These calculated values have been blurred a little, so none is exact.

When a film of hexagonal LaCu$_2$ (0001) on orthorhombic Co$_2$Si (101) is treated with approximate r2SCAN+rVV10, the work per unit area to separate the interface into two free surfaces is 3.93 J/m².
For the 2D heterostructure WSSe/WS$_2$ (remark: this method failed a lab check: barrier for holes), approximate r2SCAN+rVV10 with HSE06 band edges gives the valence band discontinuity ΔE$_v$ (positive if higher in WS$_2$) as -0.4 eV.
We report the approximate HSE conduction band discontinuity ΔE$_c$ (positive if higher in Ge) for the interface of Ge on Si(001) as 0.14 eV.
Question: For tellurium replacing germanium or silicon at the interface of Si$_{0.5}$Ge$_{0.5}$ grown on (001)-oriented germanium (2D concentration of 0.78×10¹⁴ atoms per cm²) (remark: the alloy is an ordered stand-in), what is the segregation energy E$_{seg}$ from the Si$_{0.5}$Ge$_{0.5}$ interior in approximate r²SCAN? Answer: 0.1 eV.
Going by approximate r2SCAN+rVV10 with HSE06 band edges, the valence band discontinuity ΔE$_v$ (positive if higher in SrAgP) for rhombohedral RbTbSe$_2$ (0001) covered by hexagonal SrAgP (0001) (remark: 4f levels left out) should be 2.03 eV.
Applied to B substituting for Al or Ga at the AlAs/GaAs(001) interface (2D concentration of 1.56×10¹⁴ atoms per cm²), approximate HSE gives the segregation energy E$_{seg}$ from the GaAs interior as about 0.1 eV.
With approximate r2SCAN+rVV10, the reversible work per unit area to separate the interface into two free surfaces for Cu (111) on top of WSi-terminated W$_5$Si$_3$ (110) (W5Si3 structure) is 3.9 J/m².
For the In-for-Si substitution at plane 4, site 1 (4-fold coordinated by Si) in a-Ti$_{0.50}$Si$_{0.50}$-on-Si contact sample 11, we find the approximate r2SCAN (VASP, relaxed, force limit: 0.01, spin orbit: False) dopant segregation energy referenced to the bulk to be about -0.70 eV.
The approximate HSE functional places the binding energy of the complex (neutral pair from neutral constituents, positive means attraction) for Li on Ga's site next to S on N's site in wurtzite GaN (P63mc) at about 3.9 eV.
For reference, the approximate HSE segregation energy E$_{seg}$ from the Si$_{0.75}$Ge$_{0.25}$ interior for O as an interstitial at the interface of Si0.75Ge0.25 on Si(110) (1.19×10¹⁴ per cm²) (remark: the alloy is an ordered stand-in) is -0.11 eV.
In approximate LDA (VASP, on a learned potential's structure), the E$_{seg}$ per defect associated with the Ru (11$\bar{2}$3) GB + S interstitial (site #1) is about -2.1 eV.
The binding energy of the complex (Al$_{\mathrm{Y}}$ (q = 0) + V$_{\mathrm{O}}$ (q = +1) → (Al$_{\mathrm{Y}}$-V$_{\mathrm{O}}$) (q = +1), positive means attraction) for a V$_{\mathrm{O}}$-Al$_{\mathrm{Y}}$ pair in cubic Y$_2$O$_3$ (Ia$\bar{3}$), according to approximate PBE0, is about 0.74 eV.
Q: What is the approximate HSE06+SOC dopant segregation energy referenced to the bulk for substitutional S on Si site 4 (4 Si neighbours) in plane 5 of the a-Ti$_{0.50}$(Si,Ge)0.50/Si$_{0.5}$Ge$_{0.5}$ interface (wide sample 5)? A: -0.78 eV.
If you need the ΔE (substituting for Ga in bulk GaAs, relative to the main interface site) for In substituting for Al or Ga at the Al$_{0.25}$Ga$_{0.75}$As/GaAs(001) interface (2D concentration of 1.56×10¹⁴ atoms per cm²), approximate r²SCAN gives about 0.1 eV.
